Approximate values from a learned model for materials that may not exist:

Formula	Symmetry	System	Functional	Remark	Result
La-Pd-Ga compound La$_{4}$PdGa	C2/c, No. 15	(001)-oriented surface	an ML model of the study of adsorption in HSE06 (starting from r²SCAN's structures)	-	adsorption energy E$_{ads}$ of CO calculated with the HSE06 hybrid functional -2.6 eV
ZnTlAs	R-3m	-	ML-r²SCAN	-	E$_{f}$ -0.1 eV per atom
C$_{18}$H$_{20}$N$_{4}$	P-1, No. 2	-	ML-r²SCAN+rVV10	-	CBM effective mass 4 m0
Si$_{3}$IrAl$_{2}$C	Fd-3m, No. 227	-	ML-r²SCAN	-	predicted electronic band gap 0.0 eV
trichromium silicide on top of SiGe(001)	-	-	ML-r²SCAN	-	interfacial energy 1.9 J m⁻²
gold tin iridium selenide (AuSnIrSe$_{3}$)	Cmcm, No. 63	-	ML-HSE06	-	predicted electronic band gap 0.0 eV
Rb$_{3}$Pt$_{6}$Ge$_{4}$Si$_{2}$	Fmmm, No. 69	-	ML-r²SCAN	-	rigidity modulus 19 GPa
AlGaAs$_{2}$(100) [zincblende (110)]/barium magnesium fluoride (010) heterostructure	-	-	ML-r²SCAN+rVV10 with HSE06 band edges	-	VBM of AlGaAs$_{2}$ relative to BaMgF$_{4}$ 6.6 eV
cadmium beryllium oxide (Cd$_{2}$BeO$_{3}$)	P2$_{1}$, No. 4	-	ML-PBEsol	-	rigidity modulus 37 GPa
zirconium nitride chloride monolayer contacted by iridium(111)	-	-	ML-r²SCAN+rVV10 with HSE06 band edges	this method failed a lab check	n-type Schottky barrier height 0.5 eV
bismuth metasilicate	P2$_{1}$/c, No. 14	vacancy on the silicon sublattice (V$_{Si}$)	ML-HSE06	further charges may be stable	charge-state transition level (+/0) referenced to the VBM 1.0 eV
thallium scandium bismuth selenide (Tl$_{2}$Sc$_{2}$BiSe$_{6}$)	C2/m, No. 12	-	ML-r²SCAN+rVV10	-	predicted electronic band gap 0.0 eV
monolayer Bi2Te3 on Ru(0001)	-	-	ML-r²SCAN+rVV10	-	unrelaxed work of adhesion 1.9 J m⁻²
bismuth molybdenum oxide (BiMoO$_{3}$)	P2$_{1}$/c, No. 14	-	ML-r²SCAN	-	resistivity ρ at 300 K 52 uOhm cm
CaLaCrMoO$_{6}$	Pc, No. 7	-	ML-PBEsol+U, on the structure from r²SCAN+U	-	ε$_{inf}$ 7.2
interface of Al$_{0.875}$In$_{0.125}$As with In$_{0.5}$Al$_{0.375}$Ga$_{0.125}$P, pseudomorphic on GaAs(110)	-	-	ML-HSE06+SOC	this method failed a lab check	VBM of In$_{0.125}$Al$_{0.875}$As relative to In$_{0.5}$Al$_{0.375}$Ga$_{0.125}$P 0.3 eV